crystal  space group  theory  result
Fm-3m Pd(110) on Fd-3m Co3O4(110)  -  ML-r²SCAN+rVV10  interface dipole potential -0.30 eV
monoclinic Zr3Ni3Si  No. 12  ML-DFT (r2SCAN)  spectral reflectance R(λ) at 550 nm 53.9 %